Machine-learning estimates, not calculations

Calculations on P63/mmc Co(0001) on I-42d CuPN2(100) with ML-predicted r²SCAN+rVV10 (remark: this method failed a lab check: work of separation) yield a work of interfacial separation of 2.7 J/m².
Calculations on SrS(100)/CaSe(100) with ML-predicted r²SCAN+rVV10 yield a work of interfacial separation of 1.1 J/m².
With ML-predicted r²SCAN+rVV10, we obtain for Pm-3m ScRh3(111) on P3121 GaAsO4(01-12) (remark: this method failed a lab check: work of separation) a work of interfacial separation of 2 J/m².
With ML-predicted r²SCAN+rVV10, we obtain for InGaO3(0001)/ZnGa2O4(111) a work of interfacial separation of 2.1 J/m².
With ML-predicted r²SCAN+rVV10, we obtain for V2AlC(0001)/AlF3(01-12) (remark: this method failed a lab check: work of separation) a work of interfacial separation of 0.9 J/m².
Calculations on Pm-3m Cu3Au(110) on Im-3m Mo(100) with ML-predicted r²SCAN+rVV10 yield a work of interfacial separation of 4 J/m².
With ML-predicted r²SCAN+rVV10, we obtain for P6/mmm SrAg5(0001) on Pm-3m TmAu(111) a work of interfacial separation of 2.1 J/m².
Calculations on monoclinic MoO2(10-1)/Nb(111) with ML-predicted r²SCAN+rVV10 yield a work of interfacial separation of 3.4 J/m².
Calculations on Au(111)/hexagonal ZnS(10-10) with ML-predicted r²SCAN+rVV10 (remark: this method failed a lab check: work of separation) yield a work of interfacial separation of 0.9 J/m².
Calculations on P6/mmm HfB2(0001) on Fd-3m LaMg2(111) with ML-predicted r²SCAN+rVV10 yield a work of interfacial separation of 4.5 J/m².
Calculations on I4/mmm OsAl2(101) on P-31m Li2ZrF6(10-10) with ML-predicted r²SCAN+rVV10 yield a work of interfacial separation of 0.6 J/m².
Calculations on Hf3AlN(001)/BaMoO3(110) with ML-predicted r²SCAN+rVV10 yield a work of interfacial separation of 2.4 J/m².
Calculations on Zr5Al3C(0001)/Hf(0001) with ML-predicted r²SCAN+rVV10 yield a work of interfacial separation of 3.9 J/m².
With ML-predicted r²SCAN+rVV10, we obtain for V(110)/PdP2O6(210) (remark: this method failed a lab check: work of separation) a work of interfacial separation of 3.3 J/m².
With ML-predicted r²SCAN+rVV10, we obtain for ZrS(001)/tetragonal PbTiO3(100) (remark: this method failed a lab check: work of separation) a work of interfacial separation of 0.8 J/m².
Calculations on ScB12(110)/TaN(11-20) (P-6m2) with ML-predicted r²SCAN+rVV10 yield a work of interfacial separation of 4.1 J/m².
With ML-predicted r²SCAN+rVV10, we obtain for Ca(001) on LaB6(111) (calcium hexaboride structure) (remark: this method has passed no lab check, and failed one on pairs that react) a work of separation (WoS) of 1.4 J/m².
Calculations on Pm-3m SmRh(111) on P-3m1 PdTe2(0001) with ML-predicted r²SCAN+rVV10 yield a work of interfacial separation of 2.3 J/m².
With ML-predicted r²SCAN+rVV10, we obtain for Ru(0001) on VN(001) (rock salt structure) (remark: this method has passed no lab check, and failed one on pairs that react) a work of separation (WoS) of 2.9 J/m².
Calculations on LaPb3(100)/Ca3VN3(100) with ML-predicted r²SCAN+rVV10 (remark: this method failed a lab check: work of separation) yield a work of interfacial separation of 0.8 J/m².
With ML-predicted r²SCAN+rVV10, we obtain for Sr2TiO4(001)/Bi2OS2(001) a work of interfacial separation of 0.8 J/m².
With ML-predicted r²SCAN+rVV10, we obtain for fcc Co(110)/Mo2C(101) a work of interfacial separation of 4.8 J/m².
With ML-predicted r²SCAN+rVV10, we obtain for Li(110) on Ta-terminated TaN(0001) (ε-TaN structure) (remark: this method has passed no lab check, and failed one on pairs that react) a work of separation (WoS) of 2.9 J/m².
Calculations on DyH2(111)/SrZn2P2(0001) with ML-predicted r²SCAN+rVV10 (remark: this method failed a lab check: work of separation) yield a work of interfacial separation of 1.3 J/m².